{"compound": "triclinic Mg2In12Ga3Sn2Pd", "space_group": "P1, no. 1", "method": "ML-r2SCAN", "shear modulus μ [GPa]": 11}
{"compound": "monoclinic CrY2N2", "space_group": "C2, no. 5", "system": "(010)-oriented surface", "method": "ML-r2SCAN", "surface formation energy [J/m²]": 1.5}